Rough figures, taken from calculations and perturbed at random

With approximate HSE06, we obtain for S on the N site paired with a N vacancy with charge +2 in BN (hexagonal) (remark: The guest and the vacancy have formal charges of one sign, so they may repel, and be kept together only by the definition; At the highest saddle the closed shell isn't the lowest electronic state) a migration barrier (in all three dimensions) of 5.04 eV.